{"formula": "K2Ni3H14Te4", "sg": "R3m", "xc": "ML-HSE06", "predicted electronic band gap [eV]": 0.94}